Estimated by a model fitted to DFT

crystal	symmetry	system	method	result
3C-SiC	-	+2 state of Si-site Sn with an adjacent Si vacancy	surrogate r2SCAN	long-range migration barrier 7.29 eV
α-quartz SiO2	-	interstitial Te atoms in the +2 charge state	ML-predicted r2SCAN	migration barrier 0.53 eV
YF3	-	+4 state of interstitial Ge, orthorhombic	surrogate r2SCAN	migration enthalpy 2.02 eV
Y2O3	Ia-3	migration of interstitial Cu, bixbyite, charge 0	ML-estimated r2SCAN	kinetic barrier to long-range diffusion 0.72 eV
TaC	-	vacancy-assisted Nb on C sites (with V_C), rock-salt	ML-r2SCAN	kinetic barrier to long-range diffusion 4.32 eV
monoclinic hafnium dioxide	P2_1/c, No. 14	interstitial vanadium diffusion, q = +5	estimated DFT-r2SCAN	migration barrier 2.17 eV
β-Si3N4	-	O_N with a neighbouring V_N in charge state 0	ML-r2SCAN	hopping barrier for long-range diffusion 5.12 eV
zinc-blende GaAs	-	Pd interstitial carrying total charge +1	estimated HSE06	migration enthalpy 0.28 eV
BAs	F-43m	Ti_i^+4, zinc-blende	ML-HSE06	activation energy for migration 2.9 eV
TiO2	-	diffusing Mn interstitials [+2], anatase	ML-estimated r2SCAN	diffusion barrier 0.81 eV
rhombohedral YOF	-	Pd_i carrying total charge 0	surrogate r2SCAN	activation energy for migration 1.18 eV
BN	F-43m	diffusing Pd interstitials in charge state +2, zinc-blende	ML-r2SCAN	diffusion barrier 1.5 eV
silicon	-	mobile interstitial W, q = +2	ML-estimated r2SCAN	long-range migration barrier 1.63 eV
bulk 2H-molybdenum disulphide	-	interstitial vanadium diffusion, q = +1	ML-predicted r2SCAN	migration barrier 1.06 eV
Pt	Fm-3m	Ta_Pt–V_Pt complex, fcc	surrogate r2SCAN	rate-limiting migration barrier 1.51 eV
CaF2	Fm-3m	Ge(i)^0, fluorite-type	surrogate HSE06	long-range migration barrier 0.75 eV